Estimates, from a fitted model

ML-estimated bulk modulus [GPa]:
Ba15ScTa12GaPd: 29.3
Ca2OsO4 (P-62m): 125
Ti4Zn2O: 150
IF: 11.7
Zr3VRh8: 206
TaMn3Fe8 (P63/mmc): 175
Al0.5Ga0.5Sb (F-43m): 57
EuAl2Ge4Ir4: 163
Mn1.7Al0.3Co2: 184
Rh2P2Sm: 158
Mg0.83Fe0.17Te (Fm-3m): 39.4
Al1.94Fe0.06O3 (P3121): 217
Si0.8Ge0.2O2: 45.6
SnMo3O8: 201
Fe4P12Ir: 171
Sr2CaTl2(CuO4)2: 120
Ti3Si0.27Ge0.73C2 (P63/mmc): 179
Y2O2.9S0.1: 146
TbAsCr: 89
Sb4S3: 35.1
AlSi3SbTe8H4: 17.5
TiB1.92Al0.08O5: 135
Na4Al24 (Cmcm): 60
Cu2In3S4: 57